According to ML-r²SCAN+rVV10 with HSE06 band edges, monolayer ZrSe2 on ZrTe2 (remark: this method failed a lab check) has an electron injection barrier of 0.26 eV. At the ML-r²SCAN with hybrid band edges level, La2Si2O7 in contact with SiGe (remark: a learned potential made the glass; this method failed a lab check) shows a conduction band discontinuity (La2Si2O7 minus SiGe) of 2.89 eV.